Tl9SmTe6 in I4/m, Sm and Tl on each other's sites, charge: 0 by ML-r²SCAN+rVV10 -> energy to exchange two nearby atoms 0.46 eV
trigonal Pd₃S₈Se₂ in P3̄m1, No. 164, paired Se-on-S and S-on-Se antisites, charge: 0 by ML-r²SCAN+rVV10 -> energy to exchange two nearby atoms 0.20 eV
pyrochlore Lu₂O₇Ru₂, paired Lu-on-Ru and Ru-on-Lu antisites, charge: 0 by ML-r2SCAN -> energy to exchange two nearby atoms 3.02 eV
cubic Ge₄Lu₃Se₃ in I4̄3d, No. 220, paired Ge-on-Lu and Lu-on-Ge antisites, charge: 0 by ML-r2SCAN -> energy to exchange two nearby atoms 2.64 eV
Ti3Mn in Pm-3n, Mn and Ti on each other's sites, charge: 0 by ML-r2SCAN -> energy to exchange two nearby atoms 0.55 eV
cubic zirconium palladium silicide Zr₄Pd₇Si₆ in Im3̄m, No. 229, paired Si-on-Pd and Pd-on-Si antisites, charge: 0 by ML-r2SCAN -> energy to exchange two nearby atoms 1.46 eV
tetragonal Ag₂Ba₂NiO₂Te₂ in I4/mmm, No. 139, paired Ag-on-Ni and Ni-on-Ag antisites, charge: 0 by ML-r2SCAN -> energy to exchange two nearby atoms 0.80 eV
cubic ScNi₂In intermetallic in Fm3̄m, No. 225, paired In-on-Sc and Sc-on-In antisites, charge: 0 by ML-r2SCAN -> energy to exchange two nearby atoms 1.36 eV
orthorhombic barium mercury telluride Ba₂HgTe₃ in Pnma, No. 62, paired Ba-on-Hg and Hg-on-Ba antisites, charge: 0 by ML-r²SCAN+rVV10 -> energy to exchange two nearby atoms 2.53 eV
orthorhombic calcium zinc selenide CaZnSe₂ in Pmn2₁, No. 31, paired Ca-on-Zn and Zn-on-Ca antisites, charge: 0 by ML-r²SCAN+rVV10 -> energy to exchange two nearby atoms 0.61 eV
1:2 ordered perovskite Ba₃MgNb₂O₉, paired Nb-on-Mg and Mg-on-Nb antisites, charge: 0 by ML-r2SCAN -> energy to exchange two nearby atoms 1.58 eV
orthorhombic strontium telluride Sr₂Te in Cmcm, No. 63, paired Sr-on-Te and Te-on-Sr antisites, charge: 0 by ML-r²SCAN+rVV10 -> energy to exchange two nearby atoms 2.93 eV